Estimates, from a fitted model

Table. ML-estimated indentation hardness [HV].
OsB6 (space group No. 221) is 3097
Ta4Rh2O is 1017
Cd2.99Y0.01Sb2 is 82
Hf2Ga4Co5 is 865
Sr0.6Ba0.4Nd2O4 is 662
YbCo2Zr is 461
Ga6Sb (space group No. 166) is 255
strontium magnesium tantalate (Sr3MgTa2O9) is 1171